At the ML-r2SCAN level, Li3 O4 Sb1 (P4/mbm) shows an electron effective mass m* of 0.5 m0.

At the ML-HSE06 with spin–orbit coupling level, CdSe/GaP0.1875Sb0.8125 on In0.625Al0.375As(001) (remark: this method failed a lab check) shows a valence band offset (CdSe relative to GaP₀.₁₈₇₅Sb₀.₈₁₂₅) of -1.3 eV.

At the ML-r2SCAN level, the (001) surface of YBiSe3 (P21/m) shows an IP of 6.1 eV.

At the ML-HSE06 with spin–orbit coupling level, an In₀.₆₂₅Al₀.₃₇₅As₀.₆₂₅Sb₀.₃₇₅/In₀.₆₈₇₅Al₀.₃₁₂₅As₀.₆₈₇₅Sb₀.₃₁₂₅ heterostructure on a (001) InAs substrate (remark: this method failed a lab check) shows a valence band offset (In₀.₆₂₅Al₀.₃₇₅As₀.₆₂₅Sb₀.₃₇₅ relative to In₀.₆₈₇₅Al₀.₃₁₂₅As₀.₆₈₇₅Sb₀.₃₁₂₅) of 0.0 eV.

At the ML-r2SCAN+rVV10 with HSE06 band edges level, Cu(111) deposited on baddeleyite-type ZrO₂(1̄11) shows a ΦBn of 1.5 eV.

At the ML-r2SCAN+U level, Li1 Mn2 O3 (Pnma) shows a hole effective mass mh* of 2.9 m0.

At the ML-r2SCAN level, amorphous As61Ti39 oxide (remark: a learned potential made the glass) shows a formation energy per atom of -2.3 eV/atom.

According to ML-r2SCAN, Tl in Cu at 450 K has a ΔG_seg (bulk → GB) of -0.8 eV.